compound	symmetry	functional	remark	maximum zone-center phonon frequency (no LO-TO splitting) [cm^-1]
Sr2MnWO6	Fm-3m	ML-PBEsol+U	without LO-TO splitting	845
CoSeCl	Pbam	ML-r2SCAN	without LO-TO splitting	301
AgInZrTe3	P21/m	ML-r2SCAN+rVV10	without LO-TO splitting	188
BiCu2SbSe4	Pmn21	ML-r2SCAN	without LO-TO splitting	202
Ti2SbAs3O12	Cm	ML-r2SCAN+U	without LO-TO splitting	948
CsNdO2	P63/mmc	ML-r2SCAN	without LO-TO splitting	455
NaTl2PuF6	C2/m	ML-r2SCAN	without LO-TO splitting	392
Sr3CrO6	I-43m	ML-r2SCAN	without LO-TO splitting	865
ordered BaSr0.75Ca0.25As2O7	P-1	ML-r2SCAN	without LO-TO splitting	899
CaSiBi2Te6	P21212	ML-r2SCAN+rVV10	without LO-TO splitting	370
LiZrNbO5	Cc	ML-r2SCAN	without LO-TO splitting	869
Sc13TaRe2GeO30	P-1	ML-r2SCAN	without LO-TO splitting	817